Calculated results with some random noise added

approximate HSE06 gives N on O's site next to S on O's site in monoclinic HfO2 (P21/c) (remark: N_O–S_O(+7) has rearranged away from the named sites; N_O–S_O(+7) may not be converged; N_O–S_O(+5) may not be converged; a level of N_O–S_O may be missing) a ε(+7/+5) referenced to the valence band edge of 0.51 eV.
approximate HSE06 gives a complex of chlorine replacing an oxygen atom and interstitial fluorine in monoclinic ZrO2 a position of the 0/-1 level above the VBM of 4.86 eV.
approximate HSE06 predicts that Au on the Si sublattice immediately neighbouring substitutional Al on the Si site in silicon has a +1/0 level relative to the VBM of 0.45 eV.
approximate HSE06 gives a complex of a vacancy left by a missing C atom and the Sn_C substitutional defect at nearest-neighbour separation in diamond a transition level above valence band (+2/+1) of 0.13 eV.